Machine-learning estimates, not calculations

Within surrogate r2SCAN+rVV10, Pm-3n V3Sb(110) on Pm-3m BaSnO3(110) (remark: this method failed a lab check: work of separation) is found to have a work of separation of 3.95 J/m². Within surrogate r2SCAN+rVV10, I4/mmm TiGa3(001) on Fddd TiSi2(111) is found to have a work of separation of 2.52 J/m². Within surrogate r2SCAN+rVV10, a Rb2HgO2(001)/KErS2(0001) stack is found to have a work of separation of 0.51 J/m². Within surrogate r2SCAN+rVV10, an Au(100)/Y5Ge3(0001) stack is found to have a work of separation of 3.38 J/m².